The following values are all machine-learning estimates of the named functional's results, rather than calculations or measurements. Some random noise has been added.

Modelling Bi substituting for Si at the Si(110) face beneath a layer of MoN (remark: an idealized interface) with ML-estimated r2SCAN, one finds that the best-site segregation energy (interface minus semiconductor interior) is about -0.8 eV.
With the ML-estimated r2SCAN functional, the interfacial segregation energy for substitutional Mg on the Si site sitting between the Li film and the Si(111) surface (remark: an idealized interface) works out to -1.6 eV.
[ML-estimated r2SCAN] The interface segregation energy (referenced to the dopant inside the semiconductor, negative if the best interface site attracts it) for a substitutional P atom sitting between the CoSi2 film and the Ge(111) surface (remark: an idealized interface) is about -0.9 eV.
With ML-estimated r2SCAN, the segregation energy (dopant energy at the best interface site minus that inside the semiconductor) for one Sb atom in place of a host Si atom in the interfacial region of amorphous Ti0.8Si0.2O2/SiGe(001) (remark: an idealized interface; a learned potential made the glass) is 0.1 eV.
Going by ML-estimated r2SCAN, the segregation energy per atom (most stable interface position minus a position inside the semiconductor) for substitutional Zn on the Si site at the interface between amorphous Ho2Si2O7 and Si(001) (remark: an idealized interface; a learned potential made the glass) should be -0.4 eV.
The energy of segregation (dopant at the optimal interface site minus dopant in the semiconductor) that ML-estimated r2SCAN assigns to the amorphous Lu0.8Ti0.2O1.6/Si(001) heterointerface hosting an interstitial Zr atom (remark: an idealized interface; a learned potential made the glass) is about -1.3 eV.
The ML-estimated r2SCAN interfacial segregation energy (energy at the preferred interface site, taking the semiconductor interior as zero) for the amorphous Al0.9Mg0.1O1.45/SiGe(001) interface with In on a host lattice site (remark: an idealized interface; a learned potential made the glass) is -0.31 eV.
